Crystal & Symmetry & System & Method & Remark & Result \\
\hline
Mo2In8Ga & P4/mmm & - & ML-r²SCAN & - & ω$_{p}$ 3.56 eV \\
AgScTe3 & P21/m & - & ML-r²SCAN & - & incompressibility 33.0 GPa \\
AgZn2GaO4 & I-42m & Cl on O's site & ML-r²SCAN with HSE06 band edges & further charges may be stable & E(+/0) - E$_{VBM}$ 1.61 eV \\
MnFeGeF$_{10}$ & No. 20 & - & ML-r²SCAN+U & - & electron effective mass 6.4 m₀ \\
Y2ZnS4 & Pnma & Zr on Y's site & ML-r²SCAN with HSE06 band edges & further charges may be stable & E(0/-) - E$_{VBM}$ 3.23 eV \\
CeAl$_{2}$Ga$_{2}$C$_{4}$ & No. 87 & - & ML-HSE06 & - & estimated band gap E$_{g}$ 0.88 eV \\
Pa4Ga3Sn3GeAs & P1 & - & ML-r²SCAN & - & room-temperature resistivity 78 μΩ·cm \\
C$_{3}$H$_{6}$N$_{7}$NaO$_{2}$ & No. 2 & - & ML-r²SCAN+rVV10 & - & electron effective mass 10.0 m₀ \\